Values estimated by a neural network for known or invented materials:

Within ML-r²SCAN with HSE06's shift, amorphous Se51Al41Ti8 oxide (remark: a learned potential made the glass; this method failed a lab check) is found to have a predicted Tauc gap of 4.45 eV.
Within ML-r²SCAN with HSE06 band edges, a Mo2B contact to β-Ga2O3(-201) (remark: this method failed a lab check) is found to have an electron barrier of 0.06 eV.
Within ML-hybrid DFT (HSE06), La4GaTe3 (P2/c) is found to have a predicted band gap of 0.00 eV.
SrGe2O5(TeO3)2 (P42nm) was studied in ML-r²SCAN+rVV10, where its bulk modulus equals 150 GPa.
amorphous silicon yttrium oxide (Si0.58Y0.42O1.79) was studied in ML-r²SCAN+rVV10 (remark: a learned potential made the glass), where its formation energy equals -3.36 eV/atom.
Within ML-DFT (r2SCAN), LaS2Cl5 (Cmc21) is found to have a shear modulus of 4.57 GPa.
Within ML-DFT (r2SCAN), AgZrTiS4 (P63mc) is found to have a plasma frequency of 1.48 eV.
Within ML-r²SCAN+U, BaHo2CoO5 (Pnma) is found to have a hole mass of 19.5 m_e.
Within ML-DFT (r2SCAN), CuSi2Ag2IrPd2 (P4/mmm) is found to have a bulk modulus of 167 GPa.
amorphous Si67Al26Gd7 oxide was studied in an ML model of a learned potential, where its density equals 2.55 g/cm³.
A (100) slab of TiIr4O12 (Cm) was studied in ML-DFT (r2SCAN), where its work function equals 6.67 eV.
A (001) slab of TiFe4Ga3 (Pmmm) was studied in ML-DFT (r2SCAN), where its surface energy equals 1.58 J/m².
Within ML-HSE06+D3, Cd2PF (I41/amd) is found to have a predicted band gap of 1.15 eV.
Substitutional Al on the Si site in zircon-type HfSiO4 was studied in ML-hybrid DFT (HSE06) (remark: further charges may be stable), where its transition level above valence band (0/-1) equals 0.59 eV.
the GaAs/AlAsP (P content 50%) interface grown on AlAs0.4375P0.5625(001) was studied in ML-HSE06 with spin–orbit coupling (remark: this method failed a lab check), where its hole barrier from the first layer into the second equals 0.92 eV.
CeTaTe2 (C2221) was studied in ML-DFT (r2SCAN) (remark: without LO-TO splitting), where its top optical phonon equals 202 cm⁻¹.
the Sr0.5Pb0.5ZrO3/SrTiO3 interface grown on PbTiO3(001) was studied in an ML model of a dielectric-dependent hybrid with spin–orbit coupling (remark: this method failed a lab check), where its electron barrier from the first layer into the second equals -1.36 eV.
Within ML-hybrid DFT (HSE06), N on S's site in Rb2S2 (P-62m) (remark: further charges may be stable) is found to have a transition level above valence band (0/-1) of 2.39 eV.
Ba7Cd2Be4Zr4O21 (Cm) was studied in ML-DFT (r2SCAN), where its electronic permittivity by r2SCAN equals 4.13.
Within ML-DFT (r2SCAN), Sr4Sb2O (P21/m) is found to have an electronic permittivity by r2SCAN of 7.57.
the Al0.375Ga0.625As0.375P0.625/AlGaAs (Al content 87.5%) interface grown on AlAs0.6875Sb0.3125(001) was studied in ML-HSE06 with spin–orbit coupling (remark: this method failed a lab check), where its hole barrier from the first layer into the second equals 0.17 eV.
Within ML-hybrid DFT (HSE06), Mg2CaGeTe4 (I-42m) is found to have an electronic permittivity of 7.41.
Within ML-r²SCAN+rVV10, KSrAlF6 (P-31c) is found to have a bulk modulus of 46.0 GPa.
Within ML-HSE06 with spin–orbit coupling, In0.3125Ga0.6875As0.8125Sb0.1875/Al0.125Ga0.875As on In0.25Ga0.75As(001) (remark: this method failed a lab check) is found to have a hole barrier from the first layer into the second of 0.32 eV.